Machine-learning estimates, not calculations

Formula; Method; Remark; Result
Cmcm ZrSi₂(010) covered by C2/m TaSb₂(201̄); ML-estimated r2SCAN+rVV10; -; work of separation per unit area 2.43 J/m2
P63/mmc Ti2AlN(0001) on Pmmn Cu3Ge(100); ML-estimated r2SCAN+rVV10; -; work of separation per unit area 4.09 J/m2
Fm3̄m LaTe(100) covered by P6₃/mmc Os(0001); ML-estimated r2SCAN+rVV10; -; work of separation per unit area 2.27 J/m2
Fm3̄m CaS(100) covered by Fm3̄m AgBr(100); ML-estimated r2SCAN+rVV10; -; work of separation per unit area 1 J/m2
Pm3̄m NbIr₃(100) covered by Pm3̄n Cr₃Si(100); ML-estimated r2SCAN+rVV10; -; work of separation per unit area 5.22 J/m2
P6₃/mmc Zr₂InN(101̄0) covered by Fm3̄m CoSi₂(111); ML-estimated r2SCAN+rVV10; -; work of separation per unit area 2.15 J/m2
P63/mmc AuSn(0001) on Fm-3m La(100); ML-estimated r2SCAN+rVV10; -; work of separation per unit area 3.23 J/m2
F4̄3m CdSe(110) covered by Cmcm Nb₂B₃(010); ML-estimated r2SCAN+rVV10; this method failed a lab check: work of separation; work of separation per unit area 2.09 J/m2
Fddd RuAl₂(101) covered by Fm3̄m ZrB₁₂(100); ML-estimated r2SCAN+rVV10; this method failed a lab check: work of separation; work of separation per unit area 3.47 J/m2
Pbam Ru5Si3(100) on Pmmn Cu3Al(001); ML-estimated r2SCAN+rVV10; -; work of separation per unit area 3.81 J/m2
Fd3̄m ScNi₂(100) covered by Im3̄m Mo(100); ML-estimated r2SCAN+rVV10; -; work of separation per unit area 4.32 J/m2
F4̄3m ZnSe(111)B covered by F4̄3m AlAs(111)A; ML-estimated r2SCAN+rVV10; -; work of separation per unit area 1.97 J/m2
I4/mmm Mn₂Au(001) covered by Cmcm ScGe₂(010); ML-estimated r2SCAN+rVV10; -; work of separation per unit area 2.9 J/m2
P42/mnm RuO2(110) on P63/mmc PtSn(10-11); ML-estimated r2SCAN+rVV10; -; work of separation per unit area 2.04 J/m2
Ca(111) on TiC(110) (rock salt structure); ML-estimated r2SCAN+rVV10; this method has passed no lab check, and failed one on pairs that react; interface separation energy 2.96 J/m2
P4/mmm TiAl(001) covered by Fd3̄m ScNi₂(111); ML-estimated r2SCAN+rVV10; -; work of separation per unit area 4.7 J/m2
R3̄m AgScO₂(011̄2) covered by Pm3̄m AuZn(100); ML-estimated r2SCAN+rVV10; this method failed a lab check: work of separation; work of separation per unit area 1.52 J/m2
CuPd(110)/Ta₂O₅(110) (B-type pentoxide structure) interface; ML-estimated r2SCAN+rVV10; this method failed a lab check: a work of adhesion's change between two substrates; interface separation energy 1.21 J/m2
I4̄3d Bi₄Ge₃O₁₂(110) covered by Pnma GdAlO₃(001); ML-estimated r2SCAN+rVV10; -; work of separation per unit area 1.9 J/m2
I4/mcm RbN₃(112) covered by Fm3̄m TiN(100); ML-estimated r2SCAN+rVV10; this method failed a lab check: work of separation; work of separation per unit area 0.72 J/m2
I4₁/amd MoB(001) covered by P6₃/mmc Ti₂GaC(0001); ML-estimated r2SCAN+rVV10; -; work of separation per unit area 5.28 J/m2
Pbcm TlF(100) covered by P4/mmm FePd(001); ML-estimated r2SCAN+rVV10; this method failed a lab check: work of separation; work of separation per unit area 0.68 J/m2
R3̄m Y₂C(0001) covered by I4/mmm TiAl₃(101); ML-estimated r2SCAN+rVV10; -; work of separation per unit area 2.45 J/m2
Fm3̄m PbTe(110) covered by Pm3̄m TlCl(110); ML-estimated r2SCAN+rVV10; -; work of separation per unit area 0.45 J/m2
I4mm BaSrTi₂O₆(100) [perovskite (110)] covered by R3̄m B₆O(011̄2); ML-estimated r2SCAN+rVV10; -; work of separation per unit area 2.16 J/m2
Rh(001)/Y₂SiO₅(001) (X2 oxyorthosilicate structure) interface; ML-estimated r2SCAN+rVV10; this method failed a lab check: a work of adhesion's change between two substrates; interface separation energy 1.3 J/m2
Fd-3m LaRu2(100) on Fddd BaAu2P4(001); ML-estimated r2SCAN+rVV10; this method failed a lab check: work of separation; work of separation per unit area 2.93 J/m2
Fm3̄m LaBi(100) covered by Fm3̄m Pd(110); ML-estimated r2SCAN+rVV10; -; work of separation per unit area 2.59 J/m2
P3̄m1 HfS₂(0001) covered by Fm3̄m Cs₂SnCl₆(111); ML-estimated r2SCAN+rVV10; -; work of separation per unit area 0.25 J/m2
R3̄c LaCuO₃(101̄4) covered by Cmcm Y₃Ge₄(001); ML-estimated r2SCAN+rVV10; -; work of separation per unit area 3.37 J/m2
R3̄m Y₂C(101̄4) covered by P6/mmm LaCu₂(0001); ML-estimated r2SCAN+rVV10; -; work of separation per unit area 2.39 J/m2
P6/mmm NbB₂(101̄1) covered by Pbcn V₂C(010); ML-estimated r2SCAN+rVV10; -; work of separation per unit area 4 J/m2